Estimates for ideal, clean interfaces

Co2MnSn(110) (Fm-3m)/RuAl(110) (Pm-3m) stack by ML-predicted r²SCAN+rVV10 => ideal work of separation 4.8 J/m²
P6/mmm YB2(10-11) on I4/mmm MoSi2(001) by ML-predicted r²SCAN+rVV10 => ideal work of separation 2.7 J/m²
Pt(111)/thortveitite-type Y2Si2O7(110) by ML-predicted r²SCAN+rVV10 (remark: this method failed a lab check: a work of adhesion's change between two substrates) => ideal work of separation 1.1 J/m²
ZrSi(001) (Cmcm)/Bi2Ru2O7(110) (Fd-3m) stack by ML-predicted r²SCAN+rVV10 => ideal work of separation 3.8 J/m²
NiGe(101) (Pnma)/NaErS2(10-11) (R-3m) stack by ML-predicted r²SCAN+rVV10 (remark: this method failed a lab check: work of separation) => ideal work of separation 1 J/m²
HoAs(100) (Fm-3m)/Ag(111) (Fm-3m) stack by ML-predicted r²SCAN+rVV10 => ideal work of separation 1.4 J/m²
Ba3SnO(111) (Pm-3m)/CaCd2P2(0001) (P-3m1) stack by ML-predicted r²SCAN+rVV10 (remark: this method failed a lab check: work of separation) => ideal work of separation 1.4 J/m²
Ag2O(110) (Pn-3m)/SiGe(110) (F-43m) stack by ML-predicted r²SCAN+rVV10 => ideal work of separation 2.7 J/m²
Ag(111) (Fm-3m)/CaGeN2(110) (I-42d) stack by ML-predicted r²SCAN+rVV10 (remark: this method failed a lab check: work of separation) => ideal work of separation 0.9 J/m²
P-6m2 NbN(10-10) on Pm-3m TmAu(100) by ML-predicted r²SCAN+rVV10 => ideal work of separation 3.1 J/m²
Au(111) (Fm-3m)/VB2(10-12) (P6/mmm) stack by ML-predicted r²SCAN+rVV10 => ideal work of separation 3 J/m²
Ir(100) (Fm-3m)/CoSn(20-21) (P6/mmm) stack by ML-predicted r²SCAN+rVV10 => ideal work of separation 4.2 J/m²
ZrGe(001) (Pnma)/Co2MnGe(111) (Fm-3m) stack by ML-predicted r²SCAN+rVV10 => ideal work of separation 4.1 J/m²
Cc Cu2SiS3(010) on Fd-3m Gd2Sn2O7(110) by ML-predicted r²SCAN+rVV10 => ideal work of separation 1 J/m²
CsBr(110) (Pm-3m)/ZnGa2O4(110) (Fd-3m) stack by ML-predicted r²SCAN+rVV10 => ideal work of separation 0.5 J/m²
Ce(001)/SiO2(0001) (quartz type) by ML-predicted r²SCAN+rVV10 (remark: this method failed a lab check: a work of adhesion's change between two substrates) => ideal work of separation 0.4 J/m²